At the ML-r2SCAN with HSE06 band edges level, the Cr_Ti defect in Ti(SeO3)2 (space group #14) (remark: further charges may be stable) shows a (+/0) CTL above the VBM of 1.3 eV. According to ML-r²SCAN, an amorphous SiO2–HfO2 dielectric stack incorporating a layer of W–Ta–O with cation fractions of 75% W and 25% Ta (remark: a learned potential made the glass; this method failed a lab check; the HfO2 is largely crystalline) has a V_t shift of -0.22 V. According to ML-r²SCAN, the (311) surface of La4MgNi (space group #216) has a work function Φ of 2.9 eV. At the ML-r²SCAN level, In2Co2Cu2Se7S (space group #194) shows a bulk modulus of 79 GPa. According to ML-r²SCAN, TiIr on InAlP2(001) has an interface energy E_int of 0.5 J/m2. At the ML-r²SCAN level, amorphous Sb76Y24 oxynitride with 37% N (remark: a learned potential made the glass) shows a formation energy per atom (ΔE_f) of -1.5 eV per atom. At the ML-r2SCAN+rVV10 with HSE06 band edges level, a Pb(100) contact to BiOCl monolayer (remark: this method failed a lab check) shows an E_c − E_F at the interface of -0.3 eV. According to ML-GGA-PBEsol, the (010) surface of La3B3N (space group Cmcm) has a surface energy per unit area of 0.7 J/m2.